Estimates for ideal, clean interfaces

- MnSb (10-10)/LaCuOSe (100) interface: ML-r²SCAN+rVV10 (remark: this method failed a lab check: work of separation) separation work 0.64 J/m²